{"compound": "amorphous (SiO2)0.78(P2O5)0.116(Al2O3)0.104", "method": "ML-r²SCAN+rVV10", "remark": "a learned potential made the glass", "formation energy per atom [eV atom⁻¹]": -2.86}
{"compound": "amorphous (WO3)0.74(SiO2)0.18(ZnO)0.08", "method": "ML-r²SCAN+rVV10", "remark": "a learned potential made the glass", "formation energy per atom [eV atom⁻¹]": -2.31}
{"compound": "amorphous Pt90Zr10 oxynitride with 50% N", "method": "ML-r²SCAN+rVV10", "remark": "a learned potential made the glass", "formation energy per atom [eV atom⁻¹]": -0.64}
{"compound": "amorphous (ZnO)0.59(Al2O3)0.156(SiO2)0.254", "method": "ML-r²SCAN+rVV10", "remark": "a learned potential made the glass", "formation energy per atom [eV atom⁻¹]": -2.43}
{"compound": "amorphous (La2O3)0.493(TiO2)0.448(SrO)0.06", "method": "ML-r²SCAN+rVV10", "remark": "a learned potential made the glass", "formation energy per atom [eV atom⁻¹]": -3.64}
{"compound": "amorphous In51Ge33Se16 (at.%)", "method": "ML-r²SCAN+rVV10", "remark": "a learned potential made the glass", "formation energy per atom [eV atom⁻¹]": -0.11}
{"compound": "amorphous (B2O3)0.274(SiO2)0.42(GeO2)0.306", "method": "ML-r²SCAN+rVV10", "remark": "a learned potential made the glass", "formation energy per atom [eV atom⁻¹]": -2.47}
{"compound": "amorphous (HfO2)0.589(ZrO2)0.3(Bi2O3)0.111", "method": "ML-r²SCAN+rVV10", "remark": "a learned potential made the glass", "formation energy per atom [eV atom⁻¹]": -3.29}
{"compound": "amorphous Ti49Si28Zr23 oxide", "method": "ML-r²SCAN+rVV10", "remark": "a learned potential made the glass", "formation energy per atom [eV atom⁻¹]": -3.27}
{"compound": "amorphous Nb53Zr47 oxide", "method": "ML-r²SCAN+rVV10", "remark": "a learned potential made the glass", "formation energy per atom [eV atom⁻¹]": -3.21}
{"compound": "amorphous Zn37In32Mg18Si13 oxide", "method": "ML-r²SCAN+rVV10", "remark": "a learned potential made the glass", "formation energy per atom [eV atom⁻¹]": -2.08}
{"compound": "amorphous Sb53S38Se9", "method": "ML-r²SCAN+rVV10", "remark": "a learned potential made the glass", "formation energy per atom [eV atom⁻¹]": -0.10}
{"compound": "amorphous (In2O3)0.527(TiO2)0.244(ZnO)0.229", "method": "ML-r²SCAN+rVV10", "remark": "a learned potential made the glass", "formation energy per atom [eV atom⁻¹]": -2.04}
{"compound": "amorphous Ge6As17Se60S17 (at.%)", "method": "ML-r²SCAN+rVV10", "remark": "a learned potential made the glass", "formation energy per atom [eV atom⁻¹]": -0.02}
{"compound": "amorphous (Nb2O5)0.342(BaO)0.349(SiO2)0.309", "method": "ML-r²SCAN+rVV10", "remark": "a learned potential made the glass", "formation energy per atom [eV atom⁻¹]": -3.04}
{"compound": "amorphous Si0.78Zr0.13Al0.09O0.5N0.97", "method": "ML-r²SCAN+rVV10", "remark": "a learned potential made the glass", "formation energy per atom [eV atom⁻¹]": -1.75}
{"compound": "amorphous Zr85Co15 (at.%)", "method": "ML-DFT-r2SCAN", "remark": "a learned potential made the glass", "formation energy per atom [eV atom⁻¹]": 0.04}
{"compound": "amorphous W77Te18Zr5 oxide", "method": "ML-r²SCAN+rVV10", "remark": "a learned potential made the glass", "formation energy per atom [eV atom⁻¹]": -2.13}
{"compound": "amorphous Al0.44Si0.3B0.26O1.023N0.418", "method": "ML-r²SCAN+rVV10", "remark": "a learned potential made the glass", "formation energy per atom [eV atom⁻¹]": -2.36}
{"compound": "amorphous Ga50Zn32Sn11In7 oxide", "method": "ML-r²SCAN+rVV10", "remark": "a learned potential made the glass", "formation energy per atom [eV atom⁻¹]": -1.84}
{"compound": "amorphous In8P5S87 (at.%)", "method": "ML-r²SCAN+rVV10", "remark": "a learned potential made the glass", "formation energy per atom [eV atom⁻¹]": -0.08}
{"compound": "amorphous Si0.75Ca0.25O0.912N0.559", "method": "ML-r²SCAN+rVV10", "remark": "a learned potential made the glass", "formation energy per atom [eV atom⁻¹]": -2.32}
{"compound": "amorphous In8P6Te7Se79 (at.%)", "method": "ML-r²SCAN+rVV10", "remark": "a learned potential made the glass", "formation energy per atom [eV atom⁻¹]": -0.04}
{"compound": "amorphous Ga18Sb15Te67 (at.%)", "method": "ML-r²SCAN+rVV10", "remark": "a learned potential made the glass", "formation energy per atom [eV atom⁻¹]": -0.11}
{"compound": "amorphous Ti75Ga25 oxide", "method": "ML-r²SCAN+rVV10", "remark": "a learned potential made the glass", "formation energy per atom [eV atom⁻¹]": -3.02}
{"compound": "amorphous SiO2–SnO2 (95 mol% SiO2, 5 mol% SnO2)", "method": "ML-r²SCAN+rVV10", "remark": "a learned potential made the glass", "formation energy per atom [eV atom⁻¹]": -2.89}
{"compound": "amorphous In39Al32Si16Zn13 oxide", "method": "ML-r²SCAN+rVV10", "remark": "a learned potential made the glass", "formation energy per atom [eV atom⁻¹]": -2.42}
{"compound": "amorphous In11Sb8Te77Se4 (at.%)", "method": "ML-r²SCAN+rVV10", "remark": "a learned potential made the glass", "formation energy per atom [eV atom⁻¹]": -0.03}
{"compound": "amorphous P20Te80", "method": "ML-r²SCAN+rVV10", "remark": "a learned potential made the glass", "formation energy per atom [eV atom⁻¹]": 0.16}
{"compound": "amorphous B82N18 (at.%, density 1.775 g/cm³)", "method": "ML-r²SCAN+rVV10", "remark": "a learned potential made the glass", "formation energy per atom [eV atom⁻¹]": -0.05}
{"compound": "amorphous (SnO2)0.537(In2O3)0.177(WO3)0.244(Al2O3)0.043", "method": "ML-r²SCAN+rVV10", "remark": "a learned potential made the glass", "formation energy per atom [eV atom⁻¹]": -1.96}
{"compound": "amorphous Ti53Co47 (at.%)", "method": "ML-DFT-r2SCAN", "remark": "a learned potential made the glass", "formation energy per atom [eV atom⁻¹]": -0.14}